Crystal	Symmetry	Method	Remark	Highest zone-center phonon [cm-1]
HfNF	P21/c	ML-r2SCAN meta-GGA	without LO-TO splitting	800
Al4Ge9SiO26	P-1	ML-r2SCAN meta-GGA	without LO-TO splitting	915
Cs4Li4Cu2Ga2Se5S3	P1	ML-r²SCAN+rVV10	without LO-TO splitting	398
cubic GaPb	No. 216	ML-HSE06+D3	without LO-TO splitting	164
monoclinic Li3CuFe2O6	No. 12	ML-r2SCAN meta-GGA	without LO-TO splitting	594
PdIr2Si2	P4/nmm	ML-r2SCAN meta-GGA	without LO-TO splitting	437
tetragonal FeCrTeO6	No. 102	ML-r²SCAN+U	without LO-TO splitting	777
cubic MgSe2	No. 205	ML-r2SCAN meta-GGA	without LO-TO splitting	290